{"formula": "calcium beryllium tin oxide CaBeSnO₄", "sg": "P4₁22", "xc": "ML-r2SCAN+rVV10", "K_0 [GPa]": 145}
{"formula": "titanium manganese tin oxide TiMn₇SnO₁₁", "sg": "P6₃", "xc": "ML-r2SCAN+U+rVV10", "modulus of rigidity (G) [GPa]": 43.7}
{"formula": "ScRhO3", "sg": "R32", "xc": "ML-r²SCAN", "static relative permittivity": 15.9}
{"formula": "Sr5As2S2", "sg": "Pnma", "case": "V on S's site, in the growth that favours it most", "xc": "ML-r2SCAN+rVV10 with HSE06 band edges", "remark": "further charges may be stable", "defect formation energy at mid-gap [eV]": 1.77}
{"formula": "TaN(100) contact to ML antimonene", "xc": "ML-r2SCAN+rVV10", "rigid work of separation [J/m²]": 2.28}
{"formula": "HfSi/AlN(0001) interface", "xc": "ML-r²SCAN", "specific interfacial energy [J/m²]": 2.26}
{"formula": "Y₃Si₅/ZnSe(110) interface", "xc": "ML-r²SCAN", "specific interfacial energy [J/m²]": -0.56}
{"formula": "lanthanum manganese boride LaMn₄B₄", "sg": "P2/c", "xc": "ML-r²SCAN", "heat of formation [eV per atom]": -0.32}
{"formula": "Ti₃BC₂", "sg": "Pmmn", "xc": "ML-r²SCAN", "K_0 [GPa]": 228}
{"formula": "B₈H₈CoN₄O₂S₂", "sg": "P2₁/c", "xc": "ML-r2SCAN+rVV10", "CBM effective mass [mₑ]": 16.3}
{"formula": "Ga2Te3", "sg": "Imm2", "case": "(130) surface", "xc": "ML-r2SCAN+rVV10", "E_vac − E_VBM [eV]": 5.43}
{"formula": "barium iron rhodium phosphide BaFeRhP₂", "sg": "I-4m2", "case": "(110) surface", "xc": "ML-r2SCAN+rVV10", "work function Φ [eV]": 3.36}
{"formula": "C₁₈H₃₀N₄O₈S₂", "sg": "P-1", "xc": "ML-r2SCAN+rVV10", "CBM effective mass [mₑ]": 7.1}
{"formula": "1T-TaSe₂ contact to ML α-In₂Se₃ (octahedral In down)", "xc": "ML-r2SCAN+rVV10", "rigid work of separation [J/m²]": 0.26}
{"formula": "GeBi₂Se₄", "sg": "Cmcm", "case": "(130) surface, from the bulk band edges", "xc": "ML-HSE06", "E_vac − E_VBM [eV]": 4.94}
{"formula": "Ag₂ZnSiSe₄", "sg": "I-4", "xc": "ML-GGA-PBEsol", "estimated energy gap [eV]": 0.87}
{"formula": "TiS₂(0001) (P-3m1)/BaGeO₃(001) (P2₁2₁2₁) heterojunction", "xc": "ML-r2SCAN+rVV10 with HSE06 band edges", "VBO (TiS₂ − BaGeO₃) [eV]": 0.95}
{"formula": "Ni3Pt on amorphous Al2O3", "xc": "ML-r²SCAN", "remark": "a learned potential made the glass", "unrelaxed work of adhesion [J/m²]": 1.54}
{"formula": "BaHCl(001) (P4/nmm) with a CuAl₂(110) (I4/mcm) overlayer", "xc": "ML-r2SCAN+rVV10 with HSE06 band edges", "remark": "this method failed a lab check", "n-SBH [eV]": 1.73}
{"formula": "Rb₅Ta₂Nb₃O₁₀F₁₀", "sg": "Pc", "xc": "ML-r²SCAN", "static relative permittivity": 28.6}
{"formula": "strontium scandium phosphide Sr₃ScP₃", "sg": "Pnma", "xc": "ML-r2SCAN+rVV10", "K_0 [GPa]": 47.0}
{"formula": "VFeSi", "sg": "Ima2", "xc": "ML-r²SCAN", "mean linear CTE at 300 K [×10⁻⁶ K⁻¹]": 8.9}
{"formula": "Cu(001)/SnO₂(100) (rutile structure)", "xc": "ML-r2SCAN+rVV10", "remark": "this method failed a lab check", "ideal work of separation [J/m²]": 1.50}
{"formula": "Th₃B₂C₃", "sg": "Cmmm", "xc": "ML-GGA-PBEsol", "estimated energy gap [eV]": 0.00}